{"compound": "ScMnPt4Ga2", "space_group": "P4/mmm, #123", "method": "ML-DFT-r2SCAN", "imaginary part of the interband dielectric function at 1.5 eV": 21.2}
{"compound": "Au8Pd2In3", "space_group": "Cmmm, #65", "method": "ML-DFT-r2SCAN", "imaginary part of the interband dielectric function at 1.5 eV": 16.4}
{"compound": "Ta9Nb2Al2Ga3", "space_group": "Cmmm, #65", "method": "ML-DFT-r2SCAN", "imaginary part of the interband dielectric function at 1.5 eV": 28.2}
{"compound": "Nb4Rh2Si3", "space_group": "P-1, #2", "method": "ML-DFT-r2SCAN", "imaginary part of the interband dielectric function at 1.5 eV": 32.0}
{"compound": "Hf2RuPt", "space_group": "P4/mmm", "method": "ML-DFT-r2SCAN", "imaginary part of the interband dielectric function at 1.5 eV": 15.6}
{"compound": "Zr2PdPtGa2", "space_group": "Cmcm, #63", "method": "ML-DFT-r2SCAN", "imaginary part of the interband dielectric function at 1.5 eV": 24.3}
{"compound": "Sr5In2Cu3Ge4Pt", "space_group": "I-4m2, #119", "method": "ML-DFT-r2SCAN", "imaginary part of the interband dielectric function at 1.5 eV": 16.5}
{"compound": "Mg3RhAl3Si2", "space_group": "P-62m, #189", "method": "ML-DFT-r2SCAN", "imaginary part of the interband dielectric function at 1.5 eV": 18.6}
{"compound": "Co3ScAl8", "space_group": "P3m1, #156", "method": "ML-DFT-r2SCAN", "imaginary part of the interband dielectric function at 1.5 eV": 24.0}
{"compound": "Sc3SiF3", "space_group": "Cmcm, #63", "method": "ML-DFT-r2SCAN", "imaginary part of the interband dielectric function at 1.5 eV": 7.0}
{"compound": "Ti6Co3Ag4Ir", "space_group": "Amm2, #38", "method": "ML-DFT-r2SCAN", "imaginary part of the interband dielectric function at 1.5 eV": 28.6}
{"compound": "La12ScIn3", "space_group": "P4/mmm, #123", "method": "ML-DFT-r2SCAN", "imaginary part of the interband dielectric function at 1.5 eV": 34.9}
{"compound": "Sr2Cu3AgGe4", "space_group": "P-4m2", "method": "ML-DFT-r2SCAN", "imaginary part of the interband dielectric function at 1.5 eV": 16.2}
{"compound": "ZrAgTm", "space_group": "P6_3/mmc, #194", "method": "ML-DFT-r2SCAN", "imaginary part of the interband dielectric function at 1.5 eV": 27.6}
{"compound": "CaY2Ni4In2", "space_group": "C2/m, #12", "method": "ML-DFT-r2SCAN", "imaginary part of the interband dielectric function at 1.5 eV": 18.8}
{"compound": "Tm3Zn2Rh2", "space_group": "Cmmm", "method": "ML-DFT-r2SCAN", "imaginary part of the interband dielectric function at 1.5 eV": 22.2}